## Ca5Al2P6 (Pbam), Se on P's site
ML-HSE06 results
remark: further charges may be stable
charge-state transition level (1+/0) referenced to the VBM: 0.92 eV

## MgSnN2 (Pna21), interstitial H
ML-HSE06 results
remark: further charges may be stable
charge-state transition level (1+/0) referenced to the VBM: 2.29 eV